Machine-learning estimates, not calculations

## InGaP2 (001) [zincblende (100)]/CuInO2 (01-12) interface
ML-predicted r²SCAN+rVV10 results
work of separation: 0.71 J/m^2

## Ta2C (0001)/Ti2GaN (0001) interface
ML-predicted r²SCAN+rVV10 results
work of separation: 6.12 J/m^2

## V3Ge (110)/Ru (10-11) interface
ML-predicted r²SCAN+rVV10 results
work of separation: 5.82 J/m^2

## Zr(0001) on Mo-ended SrMoO3(001) (cubic perovskite structure)
ML-predicted r²SCAN+rVV10 results
remark: this method has passed no lab check, and failed one on pairs that react
work of separation: 3.74 J/m^2

## Ta2C (0001)/Er (0001) interface
ML-predicted r²SCAN+rVV10 results
work of separation: 3.62 J/m^2

## P63/mmc Ru(10-11) on Fm-3m Co(111)
ML-predicted r²SCAN+rVV10 results
work of separation: 5.04 J/m^2

## MgAl2C2 (10-11)/Bi2GeO5 (110) interface
ML-predicted r²SCAN+rVV10 results
work of separation: 1.48 J/m^2

## Ba3SnO (100)/ZnO (11-20) interface
ML-predicted r²SCAN+rVV10 results
remark: this method failed a lab check: work of separation
work of separation: 1.71 J/m^2

## anti-anatase-type Mo2N (101) with a CuZn (110) overlayer
ML-predicted r²SCAN+rVV10 results
remark: this method has passed no lab check, and failed one on pairs that react
work of separation: 2.69 J/m^2

## NiSi2 (110)/SrZn2P2 (0001) interface
ML-predicted r²SCAN+rVV10 results
remark: this method failed a lab check: work of separation
work of separation: 0.86 J/m^2

## Ga2AsP (001) [zincblende (100)]/GaP (110) interface
ML-predicted r²SCAN+rVV10 results
work of separation: 1.19 J/m^2

## BeSe (100)/AlGaAs2 (001) [zincblende (100)] interface
ML-predicted r²SCAN+rVV10 results
work of separation: 0.9 J/m^2

## SrRuO3 (100)/ScPd3 (110) interface
ML-predicted r²SCAN+rVV10 results
work of separation: 2.91 J/m^2

## V5Si3 (101)/FePt (001) interface
ML-predicted r²SCAN+rVV10 results
work of separation: 4.84 J/m^2

## BiTaO4 (010)/Nb2O5 (100) interface
ML-predicted r²SCAN+rVV10 results
work of separation: 0.36 J/m^2

## SrMoO4 (001)/Rb2PtS2 (001) interface
ML-predicted r²SCAN+rVV10 results
work of separation: 0.43 J/m^2

## Y4C5 (010)/HfB2 (0001) interface
ML-predicted r²SCAN+rVV10 results
work of separation: 4.37 J/m^2

## B-terminated aluminium diboride-type TaB2 (0001) with a Sr (001) overlayer
ML-predicted r²SCAN+rVV10 results
remark: this method has passed no lab check, and failed one on pairs that react
work of separation: 2.36 J/m^2

## RuB2 (100)/PbS (111) interface
ML-predicted r²SCAN+rVV10 results
remark: this method failed a lab check: work of separation
work of separation: 1.07 J/m^2

## P4/nmm LaCuOS(001) on F-43m GaAs(100)
ML-predicted r²SCAN+rVV10 results
work of separation: 1.57 J/m^2

## Nb2C (100)/Na (110) interface
ML-predicted r²SCAN+rVV10 results
work of separation: 1.21 J/m^2

## TaN (10-10) (P-62m)/Zr3AlN (001) interface
ML-predicted r²SCAN+rVV10 results
work of separation: 3.99 J/m^2

## WP2 (010)/MgGeN2 (100) interface
ML-predicted r²SCAN+rVV10 results
remark: this method failed a lab check: work of separation
work of separation: 2.36 J/m^2

## VH2 (110)/ScSi (010) interface
ML-predicted r²SCAN+rVV10 results
work of separation: 3.1 J/m^2

## Ta2C (0001)/hexagonal MoS2 (0001) interface
ML-predicted r²SCAN+rVV10 results
remark: this method failed a lab check: work of separation
work of separation: 2.29 J/m^2

## Fe3Si (100)/Cu3Sn (001) interface
ML-predicted r²SCAN+rVV10 results
work of separation: 3.22 J/m^2

## I4/mmm In(110) on F-43m ZnSe(110)
ML-predicted r²SCAN+rVV10 results
remark: this method failed a lab check: work of separation
work of separation: 0.61 J/m^2

## Cmcm ZrSi(001) on R-3m LaSb5O12(10-14)
ML-predicted r²SCAN+rVV10 results
remark: this method failed a lab check: work of separation
work of separation: 2.52 J/m^2

## Ta2C (0001)/ThO2 (111) interface
ML-predicted r²SCAN+rVV10 results
remark: this method failed a lab check: work of separation
work of separation: 1.71 J/m^2

## FeB-type TiB (210) with a Pb (001) overlayer
ML-predicted r²SCAN+rVV10 results
remark: this method has passed no lab check, and failed one on pairs that react
work of separation: 1.84 J/m^2

## PtSb (10-10)/Ni (111) interface
ML-predicted r²SCAN+rVV10 results
work of separation: 2.4 J/m^2

## S-terminated 211 MAX-type Ti2SC (0001) with a Ca (111) overlayer
ML-predicted r²SCAN+rVV10 results
remark: this method has passed no lab check, and failed one on pairs that react
work of separation: 2.78 J/m^2